formula	symmetry	case	functional	remark	result
β-Al0.25In0.25Ga1.5O3/β-AlIn0.25Ga0.75O3 on β-Al0.75Ga1.25O3(001)	-	-	an ML model of a dielectric-dependent hybrid + SOC	this method failed a lab check	CBO (β-AlIn₀.₂₅Ga₀.₇₅O₃ − β-Al₀.₂₅In₀.₂₅Ga₁.₅O₃) 0.55 eV
Sb2O5	C2/c	interstitial O	ML-DD-RSH-CAM	further charges may be stable	trap level Et − Ev (0/+1) 2.61 eV
K₄Ti₂S₁₁	Pca2₁	-	ML-r2SCAN+rVV10	-	CBM effective mass 4.0 m₀
Bi₆ZnO₇(PO₄)₂	C2	Fe-on-Zn substitution	ML-HSE06	further charges may be stable	trap level Et − Ev (0/+1) 2.54 eV
F-43m ScNiSb(110) on I-43m Ni4Al6Se13(100)	-	-	ML-r2SCAN+rVV10	this method failed a lab check	separation work 1.21 J m⁻²
Hg0.6875Zn0.3125S0.6875Te0.3125/In0.25Al0.75As on CdSe(110)	-	-	ML-HSE06 + SOC	this method failed a lab check	CBO (In₀.₂₅Al₀.₇₅As − Hg₀.₆₈₇₅Zn₀.₃₁₂₅S₀.₆₈₇₅Te₀.₃₁₂₅) 1.02 eV
double perovskite Ca₂AlTaO₆	-	-	ML-HSE06	-	high-frequency dielectric constant 3.81
Eu₅Pd₂	C2/c	(101) facet	ML-r²SCAN	-	work function 2.67 eV
PbCu₂SiS₄	P3₂21	-	ML-r²SCAN	-	CBM effective mass 0.73 m₀
non-crystalline Se₆₄Si₂₇In₉	-	-	ML-r2SCAN with HSE06's shift	a learned potential made the glass; this method failed a lab check	predicted optical gap E_opt from Tauc extrapolation 2.22 eV
Cs₃RbZnSbP₇	P6₃mc	temperature: 300	ML-r2SCAN+rVV10	-	isotope-pure κph at T = 300 K, averaged over directions (BTE, r2SCAN) 0.68 W/m·K
Fe₃PtC	Pm-3m	one iron and one platinum atom with their lattice sites swapped, charge: 0	ML-r²SCAN	-	ΔE for site exchange of a nearby atom pair 1.66 eV